Estimates for ideal, clean interfaces

WC(11-20)/LaOCl(001) interface by ML-predicted r2SCAN+rVV10 (remark: this method failed a lab check: work of separation) → work of separation (WoS) 0.59 J/m^2
P6/mmm SrAg5(10-10) on Pm-3m TiRu(110) by ML-predicted r2SCAN+rVV10 → work of separation (WoS) 2.51 J/m^2
Cr2AlC(10-10)/BaHfN2(001) interface by ML-predicted r2SCAN+rVV10 (remark: this method failed a lab check: work of separation) → work of separation (WoS) 1.1 J/m^2
I4/mcm CoSn2(100) on Cmcm TaB(010) by ML-predicted r2SCAN+rVV10 → work of separation (WoS) 3.33 J/m^2
P-4m2 CdZnTe2(001) [zincblende (100)] on Pm-3m CsBr(110) by ML-predicted r2SCAN+rVV10 → work of separation (WoS) 0.36 J/m^2
P42/n Zr3Si(100) on P-31m SrSb2O6(10-12) by ML-predicted r2SCAN+rVV10 (remark: this method failed a lab check: work of separation) → work of separation (WoS) 4.11 J/m^2
CuAlTe2(110)/ScAlN2(110) [wurtzite (10-10)] interface by ML-predicted r2SCAN+rVV10 → work of separation (WoS) 1.1 J/m^2
Cu(100)/Si(100) interface by ML-predicted r2SCAN+rVV10 (remark: this method failed a lab check: work of separation) → work of separation (WoS) 2.65 J/m^2